Formula	Theory	Remark	Electron injection barrier [eV]
a-Si0.5Sn0.5O1.22N0.52/4H-SiC	ML-r2SCAN with hybrid band edges	a learned potential made the glass; this method failed a lab check	-0.29